A Sr dopant on an Ag site (Sr_Ag) in Ag3SbTe2S2 [C2] was studied in ML-HSE06 (remark: further charges may be stable), where its (+1/0) CTL above the VBM equals 0.88 eV. Within ML-r2SCAN with HSE06 band edges, an O dopant on a F site (O_F) in RaSnF6 [R-3] (remark: further charges may be stable) is found to have a (+1/0) CTL above the VBM of 1.84 eV. Within ML-DD-RSH-CAM, a Mg dopant on a Ga site (Mg_Ga) in Ga5P3Se3 [Pmm2] (remark: further charges may be stable) is found to have a (+1/0) CTL above the VBM of 0.16 eV. A S dopant on a P site (S_P) in BaP3 [C2/m] was studied in ML-r2SCAN+rVV10 with HSE06 band edges (remark: further charges may be stable), where its (+1/0) CTL above the VBM equals 0.79 eV. Within ML-r2SCAN, a Fe dopant on a Sn site (Fe_Sn) in SnO2 [P42/mnm] (remark: further charges may be stable) is found to have a (+1/0) CTL above the VBM of 0.91 eV. A Se dopant on a P site (Se_P) in BaP10 [Cmc21] was studied in ML-r2SCAN with HSE06 band edges (remark: further charges may be stable), where its (+1/0) CTL above the VBM equals 1.30 eV. A Bi self-interstitial (Bi_i) in Bi2S3 [P-1] was studied in ML-r2SCAN+rVV10 with HSE06 band edges (remark: further charges may be stable), where its (+1/0) CTL above the VBM equals 1.77 eV. An I dopant on a S site (I_S) in Mn2SiS4 [Pnma] was studied in ML-r2SCAN+rVV10 with HSE06 band edges (remark: further charges may be stable), where its (+1/0) CTL above the VBM equals 2.15 eV. A F dopant on an O site (F_O) in TiSnO3 [P21/m] was studied in ML-r2SCAN+rVV10 with HSE06 band edges (remark: further charges may be stable), where its (+1/0) CTL above the VBM equals 2.12 eV. Within ML-r2SCAN with HSE06 band edges, Si on Sn's site in Cu2MgSnSe4 [I-4] (remark: further charges may be stable) is found to have a (+1/0) CTL above the VBM of 0.01 eV. Within ML-HSE06, a Pr dopant on a Cd site (Pr_Cd) in Cd2ZnTe3 [Cc] (remark: further charges may be stable; 4f levels left out) is found to have a (+1/0) CTL above the VBM of 1.76 eV. Within ML-r2SCAN+rVV10 with HSE06 band edges, Sn on In's site in Ag2In2TeSe3 [C2] (remark: further charges may be stable) is found to have a (+1/0) CTL above the VBM of 0.93 eV. Within ML-HSE06, an O dopant on a Sb site (O_Sb) in YZr3Ni5Sb5 [P1] (remark: further charges may be stable) is found to have a (+1/0) CTL above the VBM of 0.21 eV. A Se dopant on a H site (Se_H) in Fr3RuH7 [Fmm2] was studied in ML-HSE06 (remark: further charges may be stable), where its (+1/0) CTL above the VBM equals 1.65 eV. A La dopant on a Ba site (La_Ba) in BaPdTeO6 [P312] was studied in ML-r2SCAN with HSE06 band edges (remark: further charges may be stable), where its (+1/0) CTL above the VBM equals 2.32 eV. An Al dopant on a Ge site (Al_Ge) in Cd2GeSiP4 [I-4] was studied in ML-r2SCAN with HSE06 band edges (remark: further charges may be stable), where its (+1/0) CTL above the VBM equals 0.03 eV. Within ML-r2SCAN+rVV10 with HSE06 band edges, a Zr dopant on a Bi site (Zr_Bi) in Bi2Te3 [R-3m] (remark: further charges may be stable) is found to have a (+1/0) CTL above the VBM of 0.79 eV. A F dopant on an O site (F_O) in ZnGeO3 [R3c] was studied in ML-HSE06 (remark: further charges may be stable), where its (+1/0) CTL above the VBM equals 3.69 eV. Within ML-r2SCAN with HSE06 band edges, a Mo-on-Mg antisite (Mo_Mg) in Mg3MoN4 [Pmn21] (remark: further charges may be stable) is found to have a (+1/0) CTL above the VBM of 3.11 eV. A Dy dopant on a Na site (Dy_Na) in Na2PtSe2 [Cmc21] was studied in ML-r2SCAN with HSE06 band edges (remark: further charges may be stable; 4f levels left out), where its (+1/0) CTL above the VBM equals 1.52 eV. Within ML-r2SCAN+rVV10 with HSE06 band edges, a Ba dopant on a K site (Ba_K) in K2TeI6 [P21/c] (remark: further charges may be stable) is found to have a (+1/0) CTL above the VBM of 1.55 eV. Interstitial H (H_i) in TiSnO4 [I41md] was studied in ML-HSE06 (remark: further charges may be stable), where its (+1/0) CTL above the VBM equals 3.20 eV. Within ML-HSE06, a Fe dopant on a Li site (Fe_Li) in LiBa2ReN4 [P21/m] (remark: further charges may be stable) is found to have a (+1/0) CTL above the VBM of 2.57 eV. Within ML-HSE06, an O monovacancy (V_O) in In4Fe8Br2O21 [C2] (remark: further charges may be stable) is found to have a (+1/0) CTL above the VBM of 1.10 eV.